Ca2CeO4 in Pbam / ML-r2SCAN / ion-clamped dielectric constant 4.1
Lu2BaF8 in C2/m / ML-r2SCAN / ion-clamped dielectric constant 2.5
ordered In0.5Ga0.5Se in Pm / ML-HSE06 / ion-clamped dielectric constant 7.1
BiLaSe3 in Pm / ML-r2SCAN / high-frequency dielectric constant ε_∞ (r2SCAN) 11
Gd2CaO4 in P-1 / ML-HSE06 / ion-clamped dielectric constant 3.7
Cr2Y3SbO12 in Pc / ML-r2SCAN / high-frequency dielectric constant ε_∞ (r2SCAN) 4.7
V(PO3)(O2) in Cc / ML-r2SCAN / ion-clamped dielectric constant 4.1
W8Ca7RaO32 in P1 / ML-HSE06 / ion-clamped dielectric constant 3.4